Machine-learning estimates, not calculations

Crystal	Symmetry	System	Method	Remark	Result
monoclinic zirconium(IV) oxide	-	Be–O complex (Be_i–O_i)	ML-estimated hybrid DFT (HSE06)	shallow levels aren't counted	(2+/0) charge transition level above the VBM 1.82 eV
disilicon dinitride oxide (Si2N2O)	Cmc2_1	Ca–Ga complex (Ca_Si–Ga_Si)	ML-estimated hybrid DFT (HSE06)	shallow levels aren't counted	(2-/3-) charge transition level above the VBM 3.34 eV
c-boron nitride	-	Mn–F complex (Mn_B–F_i)	surrogate hybrid DFT (HSE06)	shallow levels aren't counted	(0/-) charge transition level above the VBM 2.6 eV
monoclinic HfO2	P21/c	Ca on Hf's site next to interstitial N	ML-estimated hybrid DFT (HSE06)	shallow levels aren't counted	(-/3-) charge transition level above the VBM 3.22 eV
tetragonal rutile tin(IV) oxide	-	Al–C complex (Al_Sn–C_i)	surrogate hybrid DFT (HSE06)	shallow levels aren't counted	(3+/+) charge transition level above the VBM 2.36 eV
low quartz (silicon(IV) oxide)	-	Al–Se complex (Al_Si–Se_O)	ML-predicted hybrid DFT (HSE06)	shallow levels aren't counted	(2+/+) charge transition level above the VBM 0.96 eV
4H-carborundum	-	Cr–S complex (Cr_Si–S_Si)	ML-predicted hybrid DFT (HSE06)	shallow levels aren't counted	(+/0) charge transition level above the VBM 2.1 eV
theta-Al2O3	C2/m	Be on Al's site next to interstitial C	surrogate hybrid DFT (HSE06)	shallow levels aren't counted	(0/-) charge transition level above the VBM 4.05 eV